| Crystal | Symmetry | Case | Theory | Remark | Result |
|---|---|---|---|---|---|
| a-(SnO₂)₀.₇₀₇(Ga₂O₃)₀.₁₀₅(GeO₂)₀.₁₈₈ | - | - | ML-r2SCAN+rVV10 | a learned potential made the glass | dens. 6.0 g cm⁻³ |
| IrSi/β-Ga₂O₃(100) interface | - | - | ML-r2SCAN meta-GGA | - | specific interfacial energy 1.1 J/m2 |
| Ba2SiO2S2 | P21/m | - | ML-r2SCAN meta-GGA | - | bulk elastic modulus 47 GPa |
| ScPd₂B₂ | I4/mmm | (112) surface | ML-RPBE | - | H adsorption energy (RPBE) -0.4 eV |
| SrTi₂Tl₃F₁₁ | Immm | - | ML-r2SCAN+rVV10 | - | E_f -3.2 eV/atom |
| amorphous As34Te61S5 | - | - | ML-r2SCAN meta-GGA | a learned potential made the glass | static k value 27 |
| ZrFeNiAl | F4̄3m | - | ML-r2SCAN meta-GGA | - | plasma energy ħω_p 3.4 eV |
| a-(SiO₂)₀.₈₁(MgO)₀.₁₉ | - | - | an ML model of a learned potential | - | dens. 2.3 g cm⁻³ |
| Fe₂NiGe₃ | Cmmm | (201) surface | ML-r2SCAN meta-GGA | - | E_vac − E_F 4.6 eV |
| Ag₄AlSn | P2₁/c | - | ML-r2SCAN meta-GGA | - | E_f 0.0 eV/atom |
| spinel nickel germanate | - | (100) surface | ML-RPBE | - | O adsorption energy (RPBE) 2.2 eV |
| Zr₆Be₄Ga₃Pt₁₂ | P3m1 | neutral Pt vacancy (V_Pt), Pt-rich growth conditions | ML-r2SCAN meta-GGA | - | defect formation energy 1.9 eV |
| Sc(NO₃)₃·5H₂O | P1̄ | - | ML-r2SCAN+rVV10 | - | estimated band gap 4.0 eV |
| Ge₂SiS₆ | Ibam | - | ML-r2SCANh | - | electronic dielectric constant 4.9 |
| Sm on AlP(001) | - | - | ML-r2SCAN with HSE06 band edges | this method failed a lab check; 4f levels left out | electron injection barrier 0.2 eV |
| Ti₄N₅ | C2/m | - | ML-r2SCAN meta-GGA | - | ρ(300 K) 81 μΩ·cm |
| Ca₃Mn₂O₆ | I4/mmm | (001) surface, from the bulk band edges | ML-r2SCAN+U | - | ionization potential 4.1 eV |
| In(101) deposited on YNiSb(110) | - | - | ML-r2SCAN+rVV10 | this method failed a lab check | W_sep 1.5 J/m2 |
| Ba₅Sn₂As₆ | Pmn2₁ | antisite As on the Sn sublattice (As_Sn) | ML-HSE06 hybrid DFT | further charges may be stable | acceptor ionization energy (0/1−) 0.6 eV |
| Ca(001)/TiO2-terminated SrTiO₃(001) (cubic perovskite type) stack | - | - | ML-r2SCAN+rVV10 with HSE06 band edges | - | electron injection barrier -0.2 eV |
| BeCo₃Bi₂ | P3̄m1 | (101̄3) surface | ML-r2SCAN meta-GGA | - | E_vac − E_F 4.2 eV |
| In₀.₀₆₂₅Al₀.₉₃₇₅As₀.₈₁₂₅P₀.₁₈₇₅/Ga₀.₄₃₇₅In₀.₅₆₂₅P, strained to In₀.₁₂₅Ga₀.₈₇₅As (001) | - | - | ML-HSE06 + spin-orbit coupling | this method failed a lab check | valence-band offset (In₀.₀₆₂₅Al₀.₉₃₇₅As₀.₈₁₂₅P₀.₁₈₇₅ minus In₀.₅₆₂₅Ga₀.₄₃₇₅P) -0.1 eV |
| ScB₂(112̄0)/GeAsSe(001) | - | - | ML-r2SCAN+rVV10 with HSE06 band edges | this method failed a lab check | electron injection barrier 1.1 eV |
| crystalline Mo₃In/ZrO₂, with 7 O/nm² at the interface | - | - | ML-r2SCAN meta-GGA | a learned potential made the glass; this method failed a lab check | Φ_m,eff 4.5 eV |
| CaSiAs₂S₆ | P1 | - | ML-r2SCAN meta-GGA | - | electron effective mass 1.1 mₑ |
| Ba₂Ca₄Sc₃U₃S₁₈ | P1̄ | H in an interstitial position (Hᵢ) | ML-r2SCAN+rVV10 with HSE06 band edges | further charges may be stable | (1+/0) charge transition level above the VBM 1.5 eV |
| amorphous Ni36Pd64 | - | - | ML-r2SCAN meta-GGA | a learned potential made the glass | E_form 0.1 eV/atom |
| C6H3KN2O4 | Cc | - | ML-r2SCAN and r2SCAN+rVV10 | - | electronic dielectric constant 2.9 |
| a-As₃₃Te₅₆S₁₁ | - | - | ML-r2SCAN+D3 | a learned potential made the glass | E_form 0.1 eV/atom |
| 2L-NbPtTe₅ | - | - | ML-r2SCAN+rVV10 | this method failed a lab check | work of separation W_sep 0.35 J/m2 |
| Ba₂Ga₈Pt₄Rh₅ | Cm | (010) surface | ML-r2SCAN meta-GGA | - | E_vac − E_F 3.7 eV |
| LaPb₃/H-terminated diamond(111) interface | - | - | ML-r2SCAN with HSE06 band edges | this method failed a lab check | electron injection barrier 4.5 eV |